Surrogate-model predictions

cubic Sr₃SnO(100) on top of hcp Os(101̄0) / surrogate r2SCAN+rVV10 / interfacial work of separation: 2.35 J/m^2
pyrite-type PdAs₂(110) on top of rhombohedral Ba₂BiSbO₆(112̄0) / surrogate r2SCAN+rVV10 (remark: this method failed a lab check: work of separation) / interfacial work of separation: 1.04 J/m^2
I4/mcm Hf2Si(101) on P4/nmm AgLaOS(001) / surrogate r2SCAN+rVV10 (remark: this method failed a lab check: work of separation) / interfacial work of separation: 2.64 J/m^2
hexagonal TiB₂(101̄1) on top of cubic InAs(111)A / surrogate r2SCAN+rVV10 (remark: this method failed a lab check: work of separation) / interfacial work of separation: 1.47 J/m^2
hexagonal WC(101̄0) on top of hcp Lu(0001) / surrogate r2SCAN+rVV10 / interfacial work of separation: 4.6 J/m^2
P-3m1 MgCl2(0001) on P4/nmm SrHBr(001) / surrogate r2SCAN+rVV10 / interfacial work of separation: 0.2 J/m^2
cubic FeCo(110) on top of orthorhombic BaBr₂(100) / surrogate r2SCAN+rVV10 (remark: this method failed a lab check: work of separation) / interfacial work of separation: 0.69 J/m^2
hexagonal Ti₂InN(0001) on top of C15 YRh₂(100) / surrogate r2SCAN+rVV10 / interfacial work of separation: 4.2 J/m^2
P63/mmc Sr(10-11) on I41/amd Sn(110) / surrogate r2SCAN+rVV10 / interfacial work of separation: 1.76 J/m^2
hexagonal Dy(101̄1) on top of pyrochlore Bi₂Ru₂O₇(111) / surrogate r2SCAN+rVV10 / interfacial work of separation: 5.24 J/m^2
P63/mmc Hf(0001) on P63/mcm Y5Ge3(0001) / surrogate r2SCAN+rVV10 / interfacial work of separation: 2.9 J/m^2
columbite CaNb₂O₆(100) on top of TiO₂(101) (I4₁/amd) / surrogate r2SCAN+rVV10 / interfacial work of separation: 0.7 J/m^2
AlB2-type YbSi₂(101̄1) on top of cubic ScF₃(110) / surrogate r2SCAN+rVV10 (remark: this method failed a lab check: work of separation) / interfacial work of separation: 1.01 J/m^2
R3m KBrO3(11-20) on R-3m Sb2Te3(0001) / surrogate r2SCAN+rVV10 / interfacial work of separation: 0.25 J/m^2
CuAu(101) on C(111) (diamond structure) / surrogate r2SCAN+rVV10 (remark: this method failed its lab check) / interfacial work of separation: 1.17 J/m^2
tetragonal W₂B(001) on top of cubic PtSn₂(111) / surrogate r2SCAN+rVV10 / interfacial work of separation: 2.73 J/m^2